A fitted model's guesses for possibly hypothetical materials (not calculations):

With ML-r²SCAN+rVV10 with HSE06 band edges, we obtain for Fm-3m MgO(100) on Cm ScAl3N4(010) [wurtzite (11-20)] a VBO (MgO relative to ScAl3N4) of -1.38 eV.
With ML-r²SCAN+rVV10 with HSE06 band edges, we obtain for R-3m Sr2NI(10-11) on Pm-3m BaSnO3(100) a VBO (Sr2NI relative to BaSnO3) of 1.97 eV.
With ML-r²SCAN+rVV10 with HSE06 band edges, we obtain for BaWO4(001) [I4_1/a] on top of PtGeSe(100) [Pca2_1], coincidence cell 3 a VBO (BaWO4 relative to PtGeSe) of -3.28 eV.
With ML-r²SCAN+rVV10 with HSE06 band edges, we obtain for F-43m CdTe(110) on R-3c LaAlO3(10-14) a VBO (CdTe relative to LaAlO3) of 2.47 eV.
With ML-r²SCAN+rVV10 with HSE06 band edges, we obtain for In2O3(100) [Ia-3] on top of RuTe2(100) [Pa-3] a VBO (In2O3 relative to RuTe2) of -1.88 eV.
With ML-r²SCAN+rVV10 with HSE06 band edges, we obtain for BaO(100) [Fm-3m] on top of KMgH3(110) [Pm-3m] a VBO (BaO relative to KMgH3) of 1.08 eV.
Calculations on ZrO2(110) [Fm-3m] on top of Bi2In4S9(101) [P2_1/m], coincidence cell 2 with ML-r²SCAN+rVV10 with HSE06 band edges yield a VBO (ZrO2 relative to Bi2In4S9) of -1.35 eV.
With ML-r²SCAN+rVV10 with HSE06 band edges, we obtain for SrS(100) [Fm-3m] on top of GaAs(100) [F-43m] a VBO (SrS relative to GaAs) of -1.97 eV.
With ML-r²SCAN+rVV10 with HSE06 band edges, we obtain for Sb2Se3(101) [Pnma] on top of La2O3(110) [Ia-3] a VBO (Sb2Se3 relative to La2O3) of 1.26 eV.
Calculations on Cu2SiSe3(010) [Cc] on top of Si(100) [Fd-3m], coincidence cell 2 with ML-r²SCAN+rVV10 with HSE06 band edges yield a VBO (Cu2SiSe3 relative to Si) of -0.10 eV.
Calculations on SrCaSi(100) [Pnma] on top of Ag2BaGeS4(001) [I-42m] with ML-r²SCAN+rVV10 with HSE06 band edges yield a VBO (SrCaSi relative to Ag2BaGeS4) of 1.13 eV.
With ML-r²SCAN+rVV10 with HSE06 band edges, we obtain for AgTaF6(001) [P4_2/mcm] on top of NaScO2(10-14) [R-3m] a VBO (AgTaF6 relative to NaScO2) of -2.01 eV.
Calculations on RuAs2(010) [Pnnm] on top of Sr3GeO(100) [Pnma] with ML-r²SCAN+rVV10 with HSE06 band edges yield a VBO (RuAs2 relative to Sr3GeO) of -0.87 eV.
With ML-r²SCAN+rVV10 with HSE06 band edges, we obtain for BeSiN2(120) [Pna2_1] on top of ZnTe(110) [F-43m] a VBO (BeSiN2 relative to ZnTe) of -2.13 eV.
With ML-r²SCAN+rVV10 with HSE06 band edges, we obtain for AlN(10-10) [P6_3mc] on top of BaBr2(101) [Pnma] a VBO (AlN relative to BaBr2) of 0.68 eV.
With ML-r²SCAN+rVV10 with HSE06 band edges, we obtain for R-3m NaYS2(0001) on Pc Ag2ZnSiS4(010) a VBO (NaYS2 relative to Ag2ZnSiS4) of 1.98 eV.
Calculations on CsPbCl3(100) [Pm-3m] on top of HgF2(110) [Fm-3m] with ML-r²SCAN+rVV10 with HSE06 band edges yield a VBO (CsPbCl3 relative to HgF2) of 2.94 eV.
Calculations on BaZnO2(01-12) [P3_121] on top of LaSF(001) [P4/nmm] with ML-r²SCAN+rVV10 with HSE06 band edges yield a VBO (BaZnO2 relative to LaSF) of -0.60 eV.
With ML-r²SCAN+rVV10 with HSE06 band edges, we obtain for P4/nmm SnO(001) on I41/amd HfSiO4(101) a VBO (SnO relative to HfSiO4) of 2.55 eV.
With ML-r²SCAN+rVV10 with HSE06 band edges, we obtain for La4O4Se3(110) [Amm2] on top of Si(111) [Fd-3m] a VBO (La4O4Se3 relative to Si) of -1.02 eV.
Calculations on HfZrO4(001) [P2_1] [ferroelectric hafnia (100)] on top of AlInP2(100) [P-4m2] [zincblende (110)] with ML-r²SCAN+rVV10 with HSE06 band edges yield a VBO (HfZrO4 relative to AlInP2) of -3.27 eV.
Calculations on Sb2S3(100) [Pnma] on top of SrO2(001) [I4/mmm] with ML-r²SCAN+rVV10 with HSE06 band edges yield a VBO (Sb2S3 relative to SrO2) of 0.44 eV.
Calculations on InS(100) [Pnnm] on top of CsPbBr3(100) [Pm-3m] with ML-r²SCAN+rVV10 with HSE06 band edges yield a VBO (InS relative to CsPbBr3) of -1.83 eV.
With ML-r²SCAN+rVV10 with HSE06 band edges, we obtain for Sc2O3(100) [Ia-3] on top of SnO(001) [P4/nmm] a VBO (Sc2O3 relative to SnO) of -3.56 eV.